Neural-network predictions for known or invented materials (not calculations):

With ML-DFT (r2SCAN), we obtain for a-Si$_{53}$B$_{31}$Ta$_{16}$ (remark: a learned potential made the glass; the modulus is about 15% above a fully relaxed glass's) an elastic modulus of 139 GPa.

Calculations on Mg on AlN(0001) with ML-r2SCAN with HSE06 band edges (remark: this method failed a lab check) yield an electron Schottky barrier of 2.46 eV.

With ML-hybrid DFT (HSE06), we obtain for Ag$_{\mathrm{Zr}}$ in lanthanum zirconate (La$_2$Zr$_2$O$_7$) (C2/m) (remark: further charges may be stable) a (+/0) thermodynamic transition level above the valence band edge of 1.28 eV.

Calculations on a-B$_{66}$Mg$_{34}$ with ML-DFT (r2SCAN) (remark: a learned potential made the glass; the modulus is about 15% above a fully relaxed glass's) yield an elastic modulus of 128 GPa.

Calculations on Mn$_3$TiGe$_2$N$_2$ (P-31m) with ML-DFT (r2SCAN) yield a ρ(300 K) of 57 uOhm cm.

With ML-r2SCAN+rVV10, we obtain for Sb in dilute solid solution in bismuth (Bi) (R-3m) a solution energy E$_{sol}$ (elemental solute reference) of 0.09 eV.

Calculations on Ir$_3$TiSi (Pm-3m) with ML-DFT (r2SCAN) yield a shear modulus of 105 GPa.

Calculations on Pm-3m Fe4N(100) on Pnma LaInO3(110) with ML-r2SCAN+rVV10 (remark: this method failed a lab check) yield an ideal work of separation of 2.25 J/m².

With ML-DFT (r2SCAN), we obtain for the Hg impurity in Ir at T = 650 K a grain boundary segregation free energy of -0.98 eV.

Calculations on a Si channel with an a-Si$_{0.5}$In$_{0.5}$O$_{1.5}$N$_{0.17}$ dielectric with ML-r2SCAN with hybrid band edges (remark: a learned potential made the glass; this method failed a lab check) yield a conduction band lineup (Si$_{0.5}$In$_{0.5}$O$_{1.5}$N$_{0.17}$ measured from Si) of -0.11 eV.

Calculations on CrK$_2$Cl$_3$F (P3) with ML-r2SCAN+U and HSE06 yield an optical dielectric constant of 2.55.

With ML-r2SCAN+U, we obtain for CoAlY$_2$O$_6$ (P2$_1$/c) a predicted band-gap energy of 2.91 eV.

With ML-DFT (r2SCAN), we obtain for v$_{\mathrm{La}}^{0}$ in Ir$_2$PdLa (P4/nmm) (La-rich) a defect formation energy of 4.74 eV.

With ML-r2SCAN with HSE06's shift, we obtain for a-In$_{0.73}$W$_{0.27}$O$_{1.905}$ (remark: a learned potential made the glass; this method failed a lab check) a predicted Tauc gap of 3.45 eV.

With ML-r2SCAN+rVV10, we obtain for a (101) slab of germanium monoxide (GeO) (Pnma) (from the bulk band edges) an ionisation energy of 5.06 eV.

With ML-HSE06 with spin–orbit coupling, we obtain for the In$_{0.375}$Ga$_{0.625}$As/AlSb heterojunction (substrate: InP(001)) (remark: this method failed a lab check) a valence band lineup (In$_{0.375}$Ga$_{0.625}$As measured from AlSb) of -0.38 eV.